compound	symmetry	theory	strongest infrared line wavenumber [cm⁻¹]
Ta2Rh2AlSb	I-42d	ML-r2SCAN meta-GGA	243